Output of a DFT surrogate for known or invented materials (not first-principles results)

At the ML-HSE06 on a learned potential's paths level, S diffusion via vacancies in GeS [Pnma, No. 62] (ion charge: -2, path: the easiest) shows a migration barrier E$_{m}$ of 0.71 eV.